# Machine-learning estimates

| Compound | Theory | Density ρ [g/cm³] |
|---|---|---|
| amorphous Si12Te88 | an ML model of a learned potential | 5.29 |
| amorphous Al32Si32Y27Ti9 oxide | an ML model of a learned potential | 3.42 |
| Sb20Te80 glass | an ML model of a learned potential | 6.08 |
| SiO2–Al2O3–Ta2O5 glass (75 mol% SiO2, 19.4 mol% Al2O3, 5.6 mol% Ta2O5) | an ML model of a learned potential | 2.80 |